According to ML-r²SCAN+rVV10, Na8Zn3SiSb4As2 (P1, triclinic) (remark: without LO-TO splitting) has a top zone-centre optical mode of 343 cm^-1.
According to ML-r²SCAN, Hf9Mn2P4 (P-31c) (remark: without LO-TO splitting) has a top zone-centre optical mode of 364 cm^-1.
According to ML-HSE06, Sr3Ga3Ge2TaO14 (P321, trigonal) (remark: without LO-TO splitting) has a top zone-centre optical mode of 868 cm^-1.
According to ML-r²SCAN, MgLi2Nb2O7 (Immm, orthorhombic) (remark: without LO-TO splitting) has a top zone-centre optical mode of 860 cm^-1.
According to ML-r²SCAN, La3GaO3N2 (Pnma, orthorhombic) (remark: without LO-TO splitting) has a top zone-centre optical mode of 683 cm^-1.
At the ML-r²SCAN level, Ti3Sb4PdW (I4/mmm, tetragonal) (remark: without LO-TO splitting) shows a top zone-centre optical mode of 278 cm^-1.
According to ML-r²SCAN+U, Sr2AsO4 (P21/c) (remark: without LO-TO splitting) has a top zone-centre optical mode of 804 cm^-1.
According to ML-r²SCAN, TaNbTl2F12 (Pmmn) (remark: without LO-TO splitting) has a top zone-centre optical mode of 722 cm^-1.
According to ML-r²SCAN, Y2SiSe (R-3m) (remark: without LO-TO splitting) has a top zone-centre optical mode of 273 cm^-1.
At the ML-r²SCAN level, Sn6NbO8 (Fm-3m, cubic) (remark: without LO-TO splitting) shows a top zone-centre optical mode of 652 cm^-1.
According to ML-r²SCAN+rVV10, KAuAsS3 (P-1, triclinic) (remark: without LO-TO splitting) has a top zone-centre optical mode of 422 cm^-1.
According to ML-r²SCAN, Ba3HgSb2O9 (P63/mmc) (remark: without LO-TO splitting) has a top zone-centre optical mode of 740 cm^-1.
According to ML-r²SCAN+rVV10, Pb2Te5 (P1, triclinic) (remark: without LO-TO splitting) has a top zone-centre optical mode of 157 cm^-1.
According to ML-r²SCAN, Tl3ScSe3 (P2_1/m, monoclinic) (remark: without LO-TO splitting) has a top zone-centre optical mode of 230 cm^-1.
According to ML-r²SCAN, CoRu3 (Pm-3m, cubic) (remark: without LO-TO splitting) has a top zone-centre optical mode of 237 cm^-1.
According to ML-r²SCAN, AgF3 (R-3c, rhombohedral) (remark: without LO-TO splitting) has a top zone-centre optical mode of 496 cm^-1.
According to ML-r²SCAN+U, ScTi6SbO16 (P2, monoclinic) (remark: without LO-TO splitting) has a top zone-centre optical mode of 821 cm^-1.
According to ML-r²SCAN+U, AsPaO4 (I4_1md, tetragonal) (remark: without LO-TO splitting) has a top zone-centre optical mode of 803 cm^-1.
At the ML-r²SCAN level, Ba2YAlO5 (P2_1/m, monoclinic) (remark: without LO-TO splitting) shows a top zone-centre optical mode of 814 cm^-1.
According to ML-r²SCAN, SrSiB2Te2As2Se7 (P1) (remark: without LO-TO splitting) has a top zone-centre optical mode of 786 cm^-1.
At the ML-r²SCAN+rVV10 level, HgBeSe2 (P3_121, trigonal) (remark: without LO-TO splitting) shows a top zone-centre optical mode of 525 cm^-1.
According to ML-r²SCAN+U, Al2CoNi5O8 (I-4m2, tetragonal) (remark: without LO-TO splitting) has a top zone-centre optical mode of 697 cm^-1.
According to ML-r²SCAN+rVV10, CsLuGeS3 (P2_1/m, monoclinic) (remark: without LO-TO splitting) has a top zone-centre optical mode of 338 cm^-1.
At the ML-r²SCAN+rVV10 level, BaGa2PbSe6 (P1) (remark: without LO-TO splitting) shows a top zone-centre optical mode of 269 cm^-1.
At the ML-r²SCANh level, GePO3N (P2_12_12_1, orthorhombic) (remark: without LO-TO splitting) shows a top zone-centre optical mode of 1294 cm^-1.
According to ML-r²SCAN+U, Cr3CoP2O13 (P4_2nm, tetragonal) (remark: without LO-TO splitting) has a top zone-centre optical mode of 968 cm^-1.
According to ML-r²SCAN, Sr2CeO4 (Pbam) (remark: without LO-TO splitting) has a top zone-centre optical mode of 552 cm^-1.
At the ML-r²SCAN level, AgSO4 (P-1, triclinic) (remark: without LO-TO splitting) shows a top zone-centre optical mode of 1184 cm^-1.
According to ML-r²SCAN+U, CaVSi2O7 (I4/m, tetragonal) (remark: without LO-TO splitting) has a top zone-centre optical mode of 1108 cm^-1.
At the ML-r²SCAN+U level, CdTiO3 (Pnma, orthorhombic) (remark: without LO-TO splitting) shows a top zone-centre optical mode of 781 cm^-1.
According to ML-r²SCAN, Mg2InGaS4 (I-4, tetragonal) (remark: without LO-TO splitting) has a top zone-centre optical mode of 351 cm^-1.
According to ML-r²SCAN, PtLi (Pnma, orthorhombic) (remark: without LO-TO splitting) has a top zone-centre optical mode of 414 cm^-1.